Task: estimate the ML-r2SCAN+D4 result for a (101̄7) slab of Sb₄Si₂S (space group R3̄m, #166).
Answer: electron work function 4.52 eV